ML estimates

Calculations on 4H-SiC(0001̄) with a SnSi overlayer with ML-r²SCAN with HSE06 band edges (remark: this method failed a lab check) yield an n-type Schottky barrier height of 1.77 eV.

With ML-r2SCAN, we obtain for crystalline PtN/a-HfO₂ (remark: a learned potential made the glass) an ideal work of separation with unrelaxed surfaces of 1.82 J m-2.

Calculations on the (2-1-13) surface of Mg9In4B2Se18 (R3) with an ML model of the study of adsorption in HSE06 (starting from r²SCAN's structures) yield an E_ads(N) from HSE06 of 1.16 eV.

Calculations on the (101̄0) surface of Ba3 O9 Pr1 Ru2 (P6₃/mmc) (from the bulk band edges) with ML-r2SCAN (remark: 4f levels left out) yield a VBM depth below vacuum of 2.25 eV.